Rough figures, taken from calculations and perturbed at random

monoclinic HfO2, one Ca atom in place of a host Hf atom in the first coordination shell of a single Sr atom replacing Hf | approximate HSE06 (remark: the host may rearrange around Ca_Hf–Sr_Hf(0); the host may rearrange around Ca_Hf(0); the host may rearrange around Sr_Hf(0)) | charge-neutral pair binding energy 0.79 eV
wurtzite GaN, Ca_Ga-Mg_Ga complex | approximate HSE06 | energy lowering upon pairing, Ca_Ga(0) + Mg_Ga(0) → Ca_Ga–Mg_Ga(0) 0.42 eV